Neither calculated nor measured, every value below is a machine-learned model's estimate of what the named method would find. Some random noise has been added.

According to ML-estimated HSE06, the binding energy for the tin-on-W substitution as a nearest neighbour of an added sodium atom on top of the layer in 1L WS2 (remark: all defects neutral) equals 2.1 eV.
Going by ML-estimated HSE06, the pairing energy (isolated neutral defects minus neutral pair, positive if bound) for an added vanadium atom on top of the layer in the first coordination shell of the N_Mo substitutional defect in 1L MoTe2 should be about 3.41 eV.
At the ML-estimated HSE06 level, the pairing energy (neutral defects, > 0 is attractive) for molybdenum at the tungsten position paired with cobalt in an interstitial position in tungstenite (WS2) (P6_3/mmc) is 1.1 eV.
ML-estimated HSE06 complex binding energy (> 0 is attractive) for neutral pair from neutral constituents for Y on C's site next to interstitial N in C (Fd-3m): 3.3 eV.
The binding energy (positive if they attract) (between neutral defects) that ML-estimated HSE06 assigns to the $\mathrm{Sb_{Si}}$–$\mathrm{Zn_{Si}}$ center in 4H-SiC (P6$_{3}$mc, No. 186) is about 2.69 eV.
With the ML-estimated HSE06 functional, the binding energy E<sub>b</sub> (neutral defects, > 0 is attractive) for the complex formed by Al incorporated on the Ga sublattice and Se incorporated on the As sublattice in CuAu-I ordered InGaAs<sub>2</sub> (an ordered alloy) works out to 0.55 eV.
Turning to the tellurium-sodium pair (Te<sub>As</sub>–Na<sub>i</sub>) in zinc-blende BAs, the ML-estimated HSE06 pair binding energy (energy released on pairing) for neutral pair from neutral constituents amounts to 0.6 eV.
Within the ML-estimated HSE06 approximation, the binding energy Eb for neutral pair from neutral constituents (energy cost of separating the pair) for the tantalum–barium complex (Ta_La–Ba_La) in hexagonal La2O3 (P-3m1) takes the value about 4.4 eV.
Result for a vacancy of Cd next to Sc on Cd's site in zinc-blende CdTe (F-43m), ML-estimated HSE06 level, binding energy (positive means attraction) for neutral pair from neutral constituents: 1.5 eV.
ML-estimated HSE06 | an Al dopant on a Si site next to a S interstitial in sinoite (Si2N2O) | binding energy E_b (energy cost of separating the pair) for neutral defects | 2.7 eV
The binding energy (neutral pair from neutral constituents, positive if bound) for a complex of phosphorus incorporated on the indium sublattice and the chromium interstitial in cubic In2O3, according to ML-estimated HSE06, is about 1.88 eV.
The binding energy (positive if they attract) (between neutral defects) for the Co<sub>i</sub>-N<sub>i</sub> complex in zinc-blende gallium arsenide (F-43m), according to ML-estimated HSE06, is 2.01 eV.
